Estimates, from a fitted model

Columns: ML-estimated Debye temperature θ_D [K]; ML-estimated formation energy [eV/atom]
Cs0.06K0.94N0.876 [Fm-3m] 240 -0.14
MnAlVC (manganese aluminum vanadium carbide) 610 -0.34
LaPtAs3 (lanthanum platinum arsenide) 280 -0.95
La0.98Sb0.81Te1.01Se0.2 230 -1.47
Tl-Co compound Tl2Co 160 0.22
LaTa4Sb12 (lanthanum tantalum antimonide) 280 -0.36
Ga0.57Fe0.43Sb (gallium iron antimonide) 280 -0.13
YTeS 250 -1.72
CaTlP (calcium thallium phosphide) 220 -0.72
Li-Rh compound Li3Rh 310 -0.11
Fe6Mo6Se (iron molybdenum selenide) 410 -0.06
CdC6 (cadmium carbide) 500 0.22
BeSnP2 [I-42d] 440 -0.27
LaNi1.14Si0.86 (lanthanum nickel silicide) 240 -0.71
SrY2ZnO5 (strontium yttrium zinc oxide) 460 -3.28
Si6Sb 440 0.03
Ce-Zr-Au compound CeZr4Au2 190 -0.47
NaAgIn1.99Al0.01SnS6 [Cc] 210 -0.70
Lu0.9Sc0.1MnSi (lutetium scandium manganese silicide) 340 -0.63
BNbTiV 540 -0.48
Ce0.6Y0.4Ni1.712As2 (cerium yttrium nickel arsenide) 320 -0.89
LiGa2Cu 340 -0.28
V-Ni-Sn compound VNiSn 340 -0.21
Hf4Pt2O 200 -1.53